Machine-learning estimates (not calculations)

formula & space group & system & method & remark & result \\
\hline
GeF2N4 & R-3m & Ge migration by the vacancy mechanism, charge: 2, path: the easiest & ML-HSE06 on a learned potential's paths & - & migration barrier 1.7 eV \\
Au2Gd4O9 & Pnna, orthorhombic & - & ML-r2SCAN+U & without LO-TO splitting & highest zone-center phonon 676 cm-1 \\
MgNa2O4Zr & C2, monoclinic & - & ML-r2SCAN meta-GGA & - & electronic permittivity by r2SCAN 3.4 \\
CInLu6TiZn & I-4m2, tetragonal & - & ML-r2SCAN meta-GGA & - & plasma frequency 1.5 eV \\
defect chalcopyrite zinc aluminum telluride & - & missing Te atom, under the most favorable growth conditions for the defect & ML-r2SCAN+rVV10 with HSE06 band edges & further charges may be stable & formation energy with Fermi level in mid gap 2.3 eV \\
CoRu2Te6 & P-31m, trigonal & - & ML-r2SCAN+rVV10 & - & bulk modulus 77 GPa \\
La2ZrN3 & Immm & neutral N vacancy, N-rich & ML-r2SCAN meta-GGA & - & formation energy 3.4 eV \\
amorphous 62.6Al2O3–32.5ZrO2–4.9TiO2 (mol%) & - & - & ML-r2SCAN+rVV10 & a learned potential made the glass & Young's modulus 152 GPa \\
H27C27N3O2 & Cc, monoclinic & - & ML-r2SCAN+rVV10 & - & bulk modulus 12 GPa \\
BaO24Sr3V8 & P-1, triclinic & - & ML-r2SCAN meta-GGA & - & electronic permittivity 3.7 \\
As2HgSr2 & Cmc2_1, orthorhombic & - & ML-r2SCAN and r2SCAN+rVV10 & - & static dielectric constant 19 \\
CsS2Tm & R-3m, rhombohedral & N substitutional on S, under the most favorable growth conditions for the defect & ML-r2SCAN+rVV10 with HSE06 band edges & further charges may be stable & formation energy with Fermi level in mid gap 1.8 eV \\